Estimates, from a fitted model

Columns: ML-estimated a lattice parameter [Å]; ML-estimated ΔH_f [eV per atom]; ML-estimated total thermal conductivity [W/(m K)]
Al2Pd5La [I4/mmm, tetragonal]: 4.223 -0.89 33
Ca0.61Y0.39F2.26 [Fm-3m, cubic]: 6.052 -4.33 3.7
Os0.23Ru0.77 [P63/mmc]: 3.025 -0.02 90
InBe2Cu [Fm-3m, cubic]: 5.932 0.02 60
AlSi [Pm-3m]: 3.900 0.07 71
ReCe2O5 [P4/n, tetragonal]: 7.95 -3.08 3.1
Rb2Pd6Se6 [P63/m]: 9.60 -0.59 4.9
LaCaSb2 [P4/nmm]: 4.710 -1.22 11
Fe9LaSi4 [I4/mcm, tetragonal]: 7.66 -0.34 6.9
CrI6RuSr2 [R-3, rhombohedral]: 10.66 -1.23 0.61
BaY0.2Gd0.8FeCuO4.95 [P4mm, tetragonal]: 3.861 -2.46 3.5
CuLaAl3 [I4mm, tetragonal]: 4.313 -0.49 39
Al7Ca3Pd2 [R-3m]: 6.84 -0.59 35
Ru4Sn6Tb [I-42m]: 7.05 -0.36 3.3
Sr0.99Ba0.01Fe2As2Sn0.015 [I4/mmm, tetragonal]: 3.965 -0.62 2.6
PtCaBa3O6 [R-3c, rhombohedral]: 10.35 -2.52 1.5